Machine-learning estimates, not calculations

orthorhombic CaZrO3(010)/cubic MgAl2O4(100) junction; surrogate r2SCAN+rVV10; work of separation per unit area 2.3 J/m^2
cubic LaPd3(100)/ZrSi2-type HfGe2(010) junction; surrogate r2SCAN+rVV10; work of separation per unit area 3.3 J/m^2
cubic NaF(100)/cubic Rb2TeCl6(100) junction; surrogate r2SCAN+rVV10; work of separation per unit area 0.2 J/m^2
cubic ScB12(111)/rock-salt PaN(111) junction; surrogate r2SCAN+rVV10; work of separation per unit area 5.4 J/m^2
Pm-3m VRh3(100) on R-3m NaN3(11-20); surrogate r2SCAN+rVV10 (remark: this method failed a lab check: work of separation); work of separation per unit area 1.2 J/m^2
P63/mmc PtSb(10-10) on Pm-3m SrZrO3(100); surrogate r2SCAN+rVV10 (remark: this method failed a lab check: work of separation); work of separation per unit area 0.9 J/m^2
orthorhombic Zr3AlN(021)/cubic InP(110) junction; surrogate r2SCAN+rVV10 (remark: this method failed a lab check: work of separation); work of separation per unit area 2.5 J/m^2
cubic Fe(111)/face-centered cubic Ag(110) junction; surrogate r2SCAN+rVV10; work of separation per unit area 2.5 J/m^2
CsCl-type LiTl(100)/tetragonal YB4(001) junction; surrogate r2SCAN+rVV10; work of separation per unit area 3 J/m^2
P42/mnm RuO2(100) on Fm-3m PbTe(100); surrogate r2SCAN+rVV10 (remark: this method failed a lab check: work of separation); work of separation per unit area 0.7 J/m^2
P4132 Ta3Al2C(100) on Fm-3m Rb2SnCl6(100); surrogate r2SCAN+rVV10 (remark: this method failed a lab check: work of separation); work of separation per unit area 0.8 J/m^2
F-43m BeTe(111)A on P63mc CdBr2(0001) [4H polytype]; surrogate r2SCAN+rVV10; work of separation per unit area 0.3 J/m^2
cubic CuI(110)/tetragonal SrS2(001) junction; surrogate r2SCAN+rVV10; work of separation per unit area 0.6 J/m^2
cubic ZrMo2(100)/cubic Cu3Au(110) junction; surrogate r2SCAN+rVV10; work of separation per unit area 3.9 J/m^2
P-3m1 Ta2C(0001) on Fm-3m ZrB12(111); surrogate r2SCAN+rVV10; work of separation per unit area 8 J/m^2
P63/mmc ZrNi3(0001) on P63/mmc Mg(0001); surrogate r2SCAN+rVV10; work of separation per unit area 2.6 J/m^2
orthorhombic Ti3B4(001)/orthorhombic Zr3AlN(021) junction; surrogate r2SCAN+rVV10; work of separation per unit area 3.2 J/m^2
cubic NbO(100)/cubic K2PdCl6(100) junction; surrogate r2SCAN+rVV10 (remark: this method failed a lab check: work of separation); work of separation per unit area 2 J/m^2
pyrochlore Bi2Ru2O7(110)/cubic antiperovskite K3AuO(110) junction; surrogate r2SCAN+rVV10 (remark: this method failed a lab check: work of separation); work of separation per unit area 0.9 J/m^2
cubic LaRu2(100)/cubic AlP(100) junction; surrogate r2SCAN+rVV10 (remark: this method failed a lab check: work of separation); work of separation per unit area 3.6 J/m^2
orthorhombic Cu3Ge(001)/L12 HfIr3(110) junction; surrogate r2SCAN+rVV10; work of separation per unit area 3.9 J/m^2
fcc Au(100)/cubic NdSe(100) junction; surrogate r2SCAN+rVV10; work of separation per unit area 2 J/m^2
antifluorite Rh2P(111)/cubic KZnF3(100) junction; surrogate r2SCAN+rVV10 (remark: this method failed a lab check: work of separation); work of separation per unit area 0.8 J/m^2
AgMg(110) on ZnTiO3(10−14) (ilmenite structure); surrogate r2SCAN+rVV10 (remark: this method failed a lab check: a work of adhesion's change between two substrates); interface separation energy 1.1 J/m^2
tetragonal Mo3B2(110)/cubic TiRu(100) junction; surrogate r2SCAN+rVV10; work of separation per unit area 5.9 J/m^2
P-3m1 MgBe2N2(0001) on C2/c ZrMo2O8(20-1); surrogate r2SCAN+rVV10; work of separation per unit area 0.8 J/m^2
B2 VTc(100)/rock-salt KF(100) junction; surrogate r2SCAN+rVV10 (remark: this method failed a lab check: work of separation); work of separation per unit area 0.5 J/m^2
cubic LuRh2(110)/α-Po(100) junction; surrogate r2SCAN+rVV10; work of separation per unit area 2.3 J/m^2
Au(111)/Mo2C(111) (ζ-Fe2N structure) stack; surrogate r2SCAN+rVV10 (remark: this method has passed no lab check, and failed one on pairs that react); interface separation energy 2.8 J/m^2
Pm-3m ScPt3(111) on P6/mmm BaAg5(0001); surrogate r2SCAN+rVV10; work of separation per unit area 2.7 J/m^2
cubic RuAl(110)/CsCl-type LiTl(110) junction; surrogate r2SCAN+rVV10; work of separation per unit area 2.4 J/m^2
antifluorite Rh2P(110)/face-centered cubic Ag(110) junction; surrogate r2SCAN+rVV10; work of separation per unit area 2.1 J/m^2